A fitted model's guesses (not first-principles results):

Calculations on amorphous SiO2/HfO2 with an oxide layer of 50% Ho and 50% Y with ML-r2SCAN meta-GGA (remark: a learned potential made the glass; this method failed a lab check; the HfO2 is largely crystalline) yield a shift in threshold voltage of -0.37 V. With ML-r2SCAN meta-GGA, we obtain for the amorphous SiO2/HfO2 interface modified by an oxide layer of 50 at.% B and 50 at.% Eu on a cation basis (remark: a learned potential made the glass; this method failed a lab check; the HfO2 is largely crystalline) a shift in threshold voltage of -0.34 V. Calculations on amorphous SiO2/HfO2 with an oxide layer of 75% Ce and 25% In with ML-r2SCAN meta-GGA (remark: a learned potential made the glass; this method failed a lab check; the HfO2 is largely crystalline) yield a shift in threshold voltage of -0.42 V. Calculations on a-SiO2/a-HfO2 (Zr oxide layer) with ML-r2SCAN meta-GGA (remark: a learned potential made the glass; this method failed a lab check; the HfO2 is largely crystalline) yield a shift in threshold voltage of -0.09 V. With ML-r2SCAN meta-GGA, we obtain for the amorphous SiO2/HfO2 interface modified by an oxide layer of 75 at.% Lu and 25 at.% V on a cation basis (remark: a learned potential made the glass; this method failed a lab check; the HfO2 is largely crystalline) a shift in threshold voltage of -0.17 V. Calculations on the amorphous SiO2/HfO2 interface modified by an oxide layer of 75 at.% Ac and 25 at.% Sm on a cation basis with ML-r2SCAN meta-GGA (remark: a learned potential made the glass; this method failed a lab check; the HfO2 is largely crystalline) yield a shift in threshold voltage of -0.57 V. Calculations on the amorphous SiO2/HfO2 interface with 10.9×10¹⁴ cations per cm² (50% Gd, 50% Nb) added as an oxide layer with ML-r2SCAN meta-GGA (remark: a learned potential made the glass; this method failed a lab check; the HfO2 is largely crystalline) yield a shift in threshold voltage of -0.21 V. Calculations on the amorphous SiO2/HfO2 interface modified by an oxide layer of 50 at.% Pr and 50 at.% Nb on a cation basis with ML-r2SCAN meta-GGA (remark: a learned potential made the glass; this method failed a lab check; the HfO2 is largely crystalline) yield a shift in threshold voltage of -0.34 V. Calculations on amorphous SiO2/HfO2 with an oxide layer of 50% In and 50% V with ML-r2SCAN meta-GGA (remark: a learned potential made the glass; this method failed a lab check; the HfO2 is largely crystalline) yield a shift in threshold voltage of -0.14 V. With ML-r2SCAN meta-GGA, we obtain for amorphous SiO2/HfO2 with an oxide layer of 50% Tb and 50% Ta (remark: a learned potential made the glass; this method failed a lab check; the HfO2 is largely crystalline) a shift in threshold voltage of -0.19 V. Calculations on amorphous SiO2/HfO2 with an oxide layer of 75% Nd and 25% U with ML-r2SCAN meta-GGA (remark: a learned potential made the glass; this method failed a lab check; the HfO2 is largely crystalline) yield a shift in threshold voltage of -0.38 V. Calculations on amorphous SiO2/HfO2 with an oxide layer of 75% W and 25% Eu with ML-r2SCAN meta-GGA (remark: a learned potential made the glass; this method failed a lab check; the HfO2 is largely crystalline) yield a shift in threshold voltage of -0.25 V. With ML-r2SCAN meta-GGA, we obtain for the amorphous SiO2/HfO2 interface modified by an oxide layer of 75 at.% Po and 25 at.% Li on a cation basis (remark: a learned potential made the glass; this method failed a lab check; the HfO2 is largely crystalline) a shift in threshold voltage of -0.94 V. With ML-r2SCAN meta-GGA, we obtain for the amorphous SiO2/HfO2 interface modified by an oxide layer of 50 at.% Li and 50 at.% Pm on a cation basis (remark: a learned potential made the glass; this method failed a lab check; the HfO2 is largely crystalline) a shift in threshold voltage of -0.73 V. Calculations on amorphous SiO2/HfO2 with an oxide layer of 50% W and 50% Yb, at 10.9×10¹⁴ cations/cm² with ML-r2SCAN meta-GGA (remark: a learned potential made the glass; this method failed a lab check; the HfO2 is largely crystalline) yield a shift in threshold voltage of -0.10 V. With ML-r2SCAN meta-GGA, we obtain for the amorphous SiO2/HfO2 interface modified by an oxide layer of 75 at.% Ta and 25 at.% Mg on a cation basis (remark: a learned potential made the glass; this method failed a lab check; the HfO2 is largely crystalline) a shift in threshold voltage of -0.16 V. With ML-r2SCAN meta-GGA, we obtain for the amorphous SiO2/HfO2 interface modified by an oxide layer of 75 at.% Ag and 25 at.% Bi on a cation basis (remark: a learned potential made the glass; this method failed a lab check; the HfO2 is largely crystalline) a shift in threshold voltage of -0.91 V. With ML-r2SCAN meta-GGA, we obtain for the amorphous SiO2/HfO2 interface modified by an oxide layer of 50 at.% Tb and 50 at.% Sm on a cation basis (remark: a learned potential made the glass; this method failed a lab check; the HfO2 is largely crystalline) a shift in threshold voltage of -0.46 V. With ML-r2SCAN meta-GGA, we obtain for the amorphous SiO2/HfO2 interface modified by an oxide layer of 75 at.% Mg and 25 at.% B on a cation basis (remark: a learned potential made the glass; this method failed a lab check; the HfO2 is largely crystalline) a shift in threshold voltage of -0.29 V. Calculations on the amorphous SiO2/HfO2 interface modified by an oxide layer of 75 at.% U and 25 at.% Te on a cation basis with ML-r2SCAN meta-GGA (remark: a learned potential made the glass; this method failed a lab check; the HfO2 is largely crystalline) yield a shift in threshold voltage of -0.39 V. Calculations on an amorphous SiO2/HfO2 gate stack with 3.6×10¹⁴ cations/cm² in its AlO_x dipole layer with ML-r2SCAN meta-GGA (remark: a learned potential made the glass; this method failed a lab check; the HfO2 is largely crystalline) yield a shift in threshold voltage of 0.20 V. Calculations on the amorphous SiO2/HfO2 interface modified by an oxide layer of 75 at.% Lu and 25 at.% La on a cation basis with ML-r2SCAN meta-GGA (remark: a learned potential made the glass; this method failed a lab check; the HfO2 is largely crystalline) yield a shift in threshold voltage of -0.35 V. With ML-r2SCAN meta-GGA, we obtain for the amorphous SiO2/HfO2 interface modified by an oxide layer of 75 at.% Ra and 25 at.% Ti on a cation basis (remark: a learned potential made the glass; this method failed a lab check; the HfO2 is largely crystalline) a shift in threshold voltage of -0.93 V. With ML-r2SCAN meta-GGA, we obtain for the amorphous SiO2/HfO2 interface modified by an oxide layer of 50 at.% Ga and 50 at.% Yb on a cation basis (remark: a learned potential made the glass; this method failed a lab check; the HfO2 is largely crystalline) a shift in threshold voltage of -0.07 V.